Machine-learning estimates, not calculations

estimated r²SCAN+rVV10 run on La(0001) [P6_3/mmc]/SrMg2N2(0001) [P-3m1] interface (remark: this method failed a lab check: work of separation) finished: ideal work of separation = 1.29 J/m2
estimated r²SCAN+rVV10 run on Bi4Se3(0001) [R-3m]/Zr5Te4(110) [I4/m] interface finished: ideal work of separation = 0.67 J/m2
estimated r²SCAN+rVV10 run on YCrO3(001) [Pnma]/PtO2(100) [Pnnm] interface finished: ideal work of separation = 3.36 J/m2
estimated r²SCAN+rVV10 run on Mo(110) [Im-3m]/BaTiO3(11-20) [R3m] interface (remark: this method failed a lab check: work of separation) finished: ideal work of separation = 1.77 J/m2
estimated r²SCAN+rVV10 run on P-6m2 NbN(10-10) on R-3m CuAlO2(01-12) (remark: this method failed a lab check: work of separation) finished: ideal work of separation = 1.96 J/m2
estimated r²SCAN+rVV10 run on Ti(10-11) [P6_3/mmc]/Mo3B2(110) [P4/mbm] interface finished: ideal work of separation = 5.85 J/m2
estimated r²SCAN+rVV10 run on P6/mmm YB2(10-10) on P6/mmm LaCu2(0001) finished: ideal work of separation = 4.07 J/m2
estimated r²SCAN+rVV10 run on Ta2AlC(0001) [P6_3/mmc]/GeS(100) [Pnma] interface (remark: this method failed a lab check: work of separation) finished: ideal work of separation = 2.83 J/m2
estimated r²SCAN+rVV10 run on Zr(10-11) [P6_3/mmc]/NiSb(10-11) [P6_3/mmc] interface finished: ideal work of separation = 3.76 J/m2
estimated r²SCAN+rVV10 run on SnO2-terminated cubic perovskite-structured BaSnO3(001)–CuAu(101) interface (remark: this method failed a lab check: a work of adhesion's change between two substrates) finished: ideal work of separation = 1.42 J/m2
estimated r²SCAN+rVV10 run on TbAs(100) [Fm-3m]/ScAl3(111) [Pm-3m] interface finished: ideal work of separation = 1.45 J/m2
estimated r²SCAN+rVV10 run on Pnma Ca2Si(011) on Cc Cu2GeS3(010) finished: ideal work of separation = 1.73 J/m2
estimated r²SCAN+rVV10 run on BN(110) [F-43m]/LiF(100) [Fm-3m] interface finished: ideal work of separation = 0.44 J/m2
estimated r²SCAN+rVV10 run on Ni2Si(001) [Pnma]/SiO2(001) [P4_12_12] interface (remark: this method failed a lab check: work of separation) finished: ideal work of separation = 1.96 J/m2
estimated r²SCAN+rVV10 run on YSb(100) [Fm-3m]/Nb3Si2(100) [P4/mbm] interface finished: ideal work of separation = 1.91 J/m2
estimated r²SCAN+rVV10 run on Hf3Te2(001) [I4/mmm]/Co2B(110) [I4/mcm] interface finished: ideal work of separation = 1.56 J/m2